compound  symmetry  case  method  remark  E_vac − E_VBM [eV]
La2SbAsS6  Pca21  (210) surface, from the bulk band edges  ML-r2SCAN+rVV10  -  5.4
SnTiO4 (1 1 2)  I4_1/a  from the bulk band edges  ML-DFT (r2SCAN)  -  7.8
Si3S4  P6222  (10-10) surface, from the bulk band edges  ML-r2SCAN+rVV10  -  5.9
RbNaHgSnTe4 (1 0 -1)  C2  from the bulk band edges  ML-DFT (r2SCAN)  -  5.0
triclinic zinc molybdenum oxide (1 -1 1)  -  from the bulk band edges  ML-DFT (r2SCAN)  -  7.8
Mg11As4Se5 (1 0 0)  I-4m2  from the bulk band edges  ML-DFT (r2SCAN)  -  5.2
NaW6Cl13 (1 0 0)  P-1  from the bulk band edges  ML-hybrid DFT (HSE06)  -  6.9
CoAs2O6 (2 0 -1)  C2/m  from the bulk band edges  ML-r2SCAN+U  -  8.5
CrFe2SiRhSe5 (1 0 1)  C2  from the bulk band edges  ML-DFT (r2SCAN)  -  5.2
InAsO2S2 (1 0 0)  C2  from the bulk band edges  ML-r2SCAN+rVV10  -  7.2
Sr2NpHfS6 (1 0 -1)  P2_1/c  from the bulk band edges  ML-DFT (r2SCAN)  -  5.7
TlNdTe2 (10-14)  R-3m  from the bulk band edges  ML-hybrid DFT (HSE06)  4f levels left out  4.1